At the ML-DFT-HSE06 level, strontium orthosilicate(001) surface in P2_1/c, #14 (from the bulk band edges) shows an ionization potential of 5.1 eV.
At the ML-DFT-HSE06 level, the (001) surface of LiNbMoO6 in P-421m (from the bulk band edges) shows an ionization potential of 7.7 eV.
At the ML-DFT-HSE06 level, Pb2As3O6Br(10-2) surface in P2_1/m, #11 (from the bulk band edges) shows an ionization potential of 6.5 eV.
At the ML-r2SCAN+U level, NbWO4(010) surface in Cmmm, #65 (from the bulk band edges) shows an ionization potential of 5.0 eV.
At the ML-DFT-HSE06 level, Ba2Zn(BO3)2(20-1) surface in C2/m, #12 (from the bulk band edges) shows an ionization potential of 6.6 eV.
According to ML-DFT-r2SCAN, Bi6SeO12(01-15) surface in R-3, #148 (from the bulk band edges) has an ionization potential of 5.7 eV.
At the ML-DFT-HSE06 level, Rb8Ta6O19(100) surface in I4/m, #87 (from the bulk band edges) shows an ionization potential of 5.6 eV.
According to ML-r2SCAN+U, strontium nickel niobate(01-12) surface in P-3m1, #164 (from the bulk band edges) has an ionization potential of 5.7 eV.
At the ML-DFT-r2SCAN level, the (210) surface of Rb3SbO4 in Pnma (from the bulk band edges) shows an ionization potential of 4.8 eV.
According to ML-DFT-HSE06, the (201) surface of BaLu2CuO5 in Pnma (from the bulk band edges) has an ionization potential of 5.4 eV.
According to ML-DFT-HSE06, lanthanum vanadate(001) surface in I4_1/a, #88 (from the bulk band edges) has an ionization potential of 8.0 eV.
At the ML-DFT-HSE06 level, Cs2CdCr2O8·2H2O(110) surface in P-1, #2 (from the bulk band edges) shows an ionization potential of 7.4 eV.